Note: every value here is a machine-learned estimate of the named method's result; none was calculated or measured. Some random noise has been added.

In the case of a substitutional Mg atom at the boundary between Ge(110) and a film of LaCu2 (remark: an idealized interface), the bulk-to-interface segregation energy from ML-predicted r2SCAN is -1.84 eV.
System: C substituting for Si at the interface between Sc5Si3 (Mn5Si3 type) and Si(111) (remark: an idealized interface); functional: ML-predicted r2SCAN; bulk-to-interface segregation energy: -1.7 eV.
Density functional theory with ML-predicted r2SCAN puts the segregation energy (minimum dopant energy over interface sites minus its energy within the semiconductor) for an interstitial C atom at the interface between Pt (fcc) and Si(001) (remark: an idealized interface) at -2.1 eV.
If you need the interfacial segregation energy (energy at the preferred interface site, taking the semiconductor interior as zero) for Ge at a site normally held by Si at the Ni3Sb (relaxed from COD 1537947)/Si(111) interface (remark: an idealized interface), ML-predicted r2SCAN gives -0.3 eV.
Within ML-predicted r2SCAN, the solute segregation energy (energy with the dopant at its preferred interface site less that with it in the semiconductor) for an interface between Ir2Si (Co2Si type) and Si(111) containing Ge substituting for Si (remark: an idealized interface) comes to -0.3 eV.
For one Ga atom in place of a host Si atom at the buried interface of W (bcc)-covered Si(001) (remark: an idealized interface), the ML-predicted r2SCAN interface segregation energy is -0.9 eV.
The ML-predicted r2SCAN data give the dopant segregation energy (best interface site relative to the semiconductor interior, negative if the interface is preferred) for one Mn atom in an interstitial position placed at the amorphous Sc2O3-on-Si3Ge(001) interface (remark: an idealized interface; a learned potential made the glass) as about -0.1 eV.
For an interstitial Sc atom at the boundary between Si(001) and a film of TaPt2 (remark: an idealized interface), ML-predicted r2SCAN gives the segregation energy (best interface site versus semiconductor bulk, negative values favour pile-up) as about -2.64 eV.
Question: For an interstitial Ag atom at the interface of Ge(001) with an overlayer of YPb3 (remark: an idealized interface), what is the dopant segregation energy (best interface site relative to the semiconductor interior, negative if the interface is preferred) in ML-predicted r2SCAN? Answer: -2.2 eV.
Our ML-predicted r2SCAN estimate of the dopant segregation energy for amorphous Dy0.9Si0.1O1.55 on SiGe(001) with an extra Pt atom between lattice sites at the interface (remark: an idealized interface; a learned potential made the glass) is -1.1 eV.
For the best-site segregation energy (interface minus semiconductor interior) for one Nb atom in an interstitial position at the interface of AgZn on Si(111) (remark: an idealized interface), the ML-predicted r2SCAN value is -1.3 eV.
For the dopant segregation energy (positive if the dopant prefers the semiconductor interior to every interface site) for Ru (hcp) on SiGe(110) with the Mo interstitial at the interface (remark: an idealized interface), the ML-predicted r2SCAN value is -2.8 eV.
Within ML-predicted r2SCAN, the segregation energy (minimum dopant energy over interface sites minus its energy within the semiconductor) for interstitial Pd at the Si(110) face beneath a layer of SrGe (remark: an idealized interface) comes to -1.59 eV.
With exchange and correlation described by ML-predicted r2SCAN, the bulk-to-interface transfer energy (dopant energy at the best interface site minus that in the semiconductor) for an interface between CaSi and Si(110) containing one Se atom in place of a host Si atom (remark: an idealized interface) is about -2.41 eV.
Turning to the V3B2/Si(111) heterointerface hosting Sc at an interstitial site (remark: an idealized interface), the ML-predicted r2SCAN best-site segregation energy (interface minus semiconductor interior) amounts to -2.05 eV.
ML-predicted r2SCAN predicts the minimum segregation energy (interface minus semiconductor interior, at the most favourable site) for interstitial Pd at the interface that Si(110) forms with CaGe (remark: an idealized interface) to be -2.0 eV.
